Estimates, from a fitted model

Columns: ML-estimated elastic constant C44 [GPa]; ML-estimated enthalpy of formation [eV/atom]; ML-estimated total thermal conductivity [W/m·K]
Nb$_{0.2}$Rb$_{0.8}$CdF$_3$ 15, -2.69, 1.03
Al$_3$Si 25, -0.02, 96
CsKCl2 5.3, -2.28, 1.38
Eu$_2$Au$_5$F$_{21}$ 10, -1.94, 1.34
Ca$_2$SbAs$_3$ 32, -0.77, 4.37
CoGe(ScO$_3$)$_2$ 80, -2.82, 4.19
Na$_{0.7}$Mo$_{0.3}$ 5.3, 0.26, 29.8
BaAl$_2$N$_2$O$_9$ 19, -1.85, 1.95
NbVNi 72, -0.15, 11.2
CrAsH$_2$RhO$_6$ 47, -1.45, 3.98
TaB$_{1.82}$Cl$_{0.1}$ 200, -0.70, 41.6
Al$_{0.8}$Co$_{5.688}$Ni$_{0.632}$W$_{0.88}$ 130, -0.13, 16.1
VFeSiRh 120, -0.52, 6.9